{"compound": "Sc4Ge3", "space_group": "I-43d, No. 220", "method": "ML-DFT (r2SCAN)", "plasma energy ħω_p [eV]": 0.73}